According to ML-r2SCAN+rVV10, amorphous Te53Cr47 oxide (remark: a learned potential made the glass) has an E of 48.7 GPa.
At the ML-DFT-r2SCAN level, KBTaO4F in Cc (at 300 K) shows a phonon thermal conductivity of the isotopically pure crystal of 1.91 W m-1 K-1.
At the ML-DFT-r2SCAN level, Ag3Y2 in I4/mmm, #139 shows a rigidity modulus of 27.4 GPa.
At the ML-DFT-r2SCAN level, non-crystalline Si0.42Te0.06Se0.52 (remark: a learned potential made the glass) shows a static dielectric constant ε0 of 7.08.
According to ML-r2SCAN+rVV10, SnY in Cmcm, #63 has an estimated band-gap energy of 0.00 eV.
At the ML-r2SCAN+rVV10 with HSE06 band edges level, a Cr_As center in diarsenic trisulfide (As2S3) in P2_1/c, #14 (remark: further charges may be stable) shows a transition level ε(0/1-) measured from the VBM of 2.02 eV.
According to ML-HSE06+SOC, the interface of Ge with InAsP (P fraction 0.875), (001) orientation, at the in-plane lattice constant of In0.125Ga0.875As (remark: this method failed a lab check) has a hole barrier from Ge into InAs0.125P0.875 of 0.75 eV.
According to ML-DFT-HSE06, an As2O6S(110) slab in C2/c, #15 (from the bulk band edges) has a VBM depth below vacuum of 7.76 eV.
At the ML-DFT-r2SCAN level, Nb4V3GaFeRh in P4/mmm shows an ωp of 3.30 eV.
According to ML-DFT-r2SCAN, AuGa2 on Si(110) has an interfacial energy γ of 0.79 J m-2.
At the ML-r2SCAN+rVV10 level, ordered BaSn3SbAs3.5P0.5 in Pmm2, #25 shows a formation energy per atom of -0.36 eV/atom.
At the ML-r2SCAN+rVV10 level, Be2MgSe4Sr in P2/m, #10 shows an effective mass of electrons of 0.45 mₑ.
According to ML-DFT-r2SCAN, the dilute limit of Cu doping in alpha-wolfram has a solution energy referenced to the solute's elemental chemical potential of 1.63 eV.
According to ML-DFT-HSE06, K6MgTe4 in P6_3mc, #186 has an estimated band-gap energy of 2.73 eV.
At the ML-r2SCAN+rVV10 level, a v_Se× center in BiCaRa2Se4 in Cm, #8 (μ_Se at the Se-rich limit) shows a defect formation energy of 2.38 eV.
At the ML-DFT-r2SCAN level, non-crystalline SiLaOxNy (Si:La = 84:16, O:N = 94:6) (remark: a learned potential made the glass) shows a static dielectric constant ε0 of 6.75.